Surrogate-model predictions

* Hf0.5Zr0.5O2 in hafnia's polar orthorhombic form, with Hf and Zr in alternate (001) planes, complex of Al replacing a Hf atom and a Ca_Hf substitution: ML-estimated HSE06 (remark: shallow levels aren't counted) thermodynamic +1/0 level above the valence band 0.71 eV
* 4H-SiC in P63mc, complex of Ni at a C site and Zn in place of one C atom: ML-HSE06 (remark: shallow levels aren't counted) thermodynamic charge transition level (+2/+1) from the valence band 0.49 eV
* wurtzite ZnO, Ga replacing an O atom next to a C_i interstitial: ML-HSE06 (remark: shallow levels aren't counted) thermodynamic 0/-1 level above the valence band 2.38 eV
* 2H-MoS2 in P63/mmc, first-neighbour pair formed by one Si atom in place of a host Mo atom and Mg substituting for Mo: surrogate HSE06 (remark: shallow levels aren't counted) transition level above valence band (-1/-2) 0.58 eV
* o-HfO2 in Pca21, Cu at a site normally held by Hf and Ta substituting for Hf side by side: ML-estimated HSE06 (remark: shallow levels aren't counted) ε(+1/0) referenced to the valence band edge 0.85 eV
* diamond cubic Si in Fd-3m, first-neighbour pair formed by an interstitial Mn atom and Ru substituting for Si: ML-estimated HSE06 (remark: shallow levels aren't counted) +2/+1 level, VBM-referenced 0.06 eV
* monoclinic ZrO2 in P21/c, complex of Fe at a Zr site and an extra, interstitial Co atom: ML-estimated HSE06 (remark: shallow levels aren't counted) transition level for -2/-3 relative to the VBM 5.19 eV
* wurtzite AlN, substitutional phosphorus on the aluminum sublattice next to interstitial beryllium: estimated HSE06 (remark: shallow levels aren't counted) transition level above valence band (+2/+1) 3.4 eV
* bixbyite In2O3 in Ia-3, Cd_In substitutional defect and N on the O sublattice side by side: ML-HSE06 (remark: shallow levels aren't counted) +1/-1 ionization level above the VBM 2.18 eV
* α-Al2O3, Zn_Al substitutional defect in the first coordination shell of a single C interstitial: ML-predicted HSE06 (remark: shallow levels aren't counted) ε(0/-1) referenced to the valence band edge 4.44 eV
* tetragonal SnO, Na substituting for Sn beside a Ba atom occupying a Sn site: ML-predicted HSE06 (remark: shallow levels aren't counted) transition level above valence band (0/-1) 0.22 eV
* rock-salt MgO, 1NN complex of As at a site normally held by O with the B_Mg substitutional defect: surrogate HSE06 (remark: shallow levels aren't counted) transition level above valence band (+6/+4) 0.2 eV
* bulk hexagonal BN, N_B-Si_B pair: ML-predicted HSE06 (remark: shallow levels aren't counted) +1/0 thermodynamic level (from VBM) 3.1 eV
* ZB InP, Li_In-N_P complex: ML-HSE06 (remark: shallow levels aren't counted) ε(0/-1) − E_V 0.19 eV
* α-quartz SiO2 in P3221, F_i-Li_i complex: ML-HSE06 (remark: shallow levels aren't counted) location of ε(+1/0) above the valence band edge 0.77 eV
* β-Si3N4, Zr occupying one Si site directly beside an extra H atom between lattice sites: estimated HSE06 (remark: shallow levels aren't counted) transition level above valence band (+1/-1) 3.01 eV